Estimated by a model fitted to DFT

Formula; Functional; Remark; Ideal work of separation [J m⁻²]
fcc Au (111)/CrB-type NiB (110) junction; ML-r²SCAN+rVV10; -; 2.59
rock-salt LiF (100)/monoclinic Gd3BiO3 (100) junction; ML-r²SCAN+rVV10; -; 0.64
Pm-3m TbZn(111) on F-43m CuI(110); ML-r²SCAN+rVV10; this method failed a lab check: work of separation; 1.83
C15 YRh2 (100)/antiperovskite K3AuO (100) junction; ML-r²SCAN+rVV10; this method failed a lab check: work of separation; 1.05
B2 YAg (111)/cubic CoSi (110) junction; ML-r²SCAN+rVV10; -; 2.96
Fm-3m Pb(111) on P63/mmc Nb2AlC(0001); ML-r²SCAN+rVV10; -; 2.73
tetragonal Fe2B (101)/orthorhombic Cu3Ge (001) junction; ML-r²SCAN+rVV10; -; 2.96
Im-3m Na(100) on P42/mnm MnO2(100); ML-r²SCAN+rVV10; this method failed a lab check: work of separation; 1.7
Pd (001)/CrB-structured YSi (010); ML-r²SCAN+rVV10; this method has passed no lab check, and failed one on pairs that react; 3.74
rock-salt InTe (100)/tetragonal MoO2 (001) junction; ML-r²SCAN+rVV10; -; 0.93
orthorhombic ZrGe2 (021)/delafossite PtCoO2 (0001) junction; ML-r²SCAN+rVV10; -; 4.77
hexagonal Tc (10-10)/tetragonal ZrH2 (101) junction; ML-r²SCAN+rVV10; -; 3.39
tetragonal SrGa4 (101)/zinc-blende ZnTe (110) junction; ML-r²SCAN+rVV10; this method failed a lab check: work of separation; 0.64
orthorhombic Ca2Ge (001)/tetragonal PtS (112) junction; ML-r²SCAN+rVV10; -; 2.37
Chevrel-phase Mo3Te4 (10-11)/pyrochlore Ca2Nb2O7 (110) junction; ML-r²SCAN+rVV10; this method failed a lab check: work of separation; 0.39
P63mc CdS(11-20) on R-3m RbTmS2(0001); ML-r²SCAN+rVV10; -; 0.28